Formula, Space group, System, Theory, Remark, Result
"Fm-3m TiN(100) on Pmc21 AlInN2(010) [wurtzite (10-10)], fit 3", -, -, ML-r2SCAN+rVV10, this method failed a lab check, work of separation 1.6 J/m²
Li, Fm-3m, isolated Ir solute atom, ML-DFT (r2SCAN), -, heat of solution from its element -0.5 eV
SrMnAsF, P4/nmm, at 300 K, ML-DFT (r2SCAN), -, isotopically pure lattice thermal conductivity 7 W/(m K)
amorphous Sb58Ta42 oxide, -, -, ML-DFT (r2SCAN), a learned potential made the glass, predicted gap with tail states 3.0 eV